# Estimates from a network trained on simulations for known or invented materials (not first-principles results)

Calculations on B12H9I2N3Tl [Pma2, no. 28] with ML-r2SCAN+rVV10 yield a minimum phonon thermal conductivity of 0.596 W m-1 K-1.
With ML-r2SCAN, we obtain for CaGe3ZnAl [P2/m, no. 10] a Poisson's ratio of 0.252.
With ML-r2SCAN, we obtain for Ge3Pd4PtO16 [I41md] an average speed of sound of 4.18 km s⁻¹.
With ML-r2SCAN+rVV10, we obtain for Pb4Sb2Al8Te13 [I-4, no. 82] a volume per atom of 33.4 Å3/atom.